# Output of a DFT surrogate for known or invented materials

ML-r²SCAN run on calcium monoselenide (11-20) (space group P63/mmc, no. 194), from the bulk band edges finished: electron affinity χ = 2.22 eV
ML-r²SCAN run on CaLa3Rh8 (space group R3m, no. 160) finished: real permittivity ε′ at 633 nm = -11.2
ML-r²SCAN run on Y2HTe3 (space group Pnma) finished: density = 5.82 g cm⁻³
ML-r²SCAN run on Al8Si16Ge3B4Rh2 (space group P-3m1, no. 164) finished: density of states at the Fermi level with spin-orbit coupling = 0.129 per eV per atom